{"compound": "a-SiO2/BeHf interface", "method": "ML-r2SCAN meta-GGA", "remark": "a learned potential made the glass; this method failed a lab check", "WF_eff [eV]": 3.71}
{"compound": "amorphous Se-Nb-Ta (41 at.% Nb and 10 at.% Ta, balance Se)", "method": "ML-r²SCAN+rVV10", "remark": "a learned potential made the glass", "energy of formation ΔEf [eV/atom]": -0.67}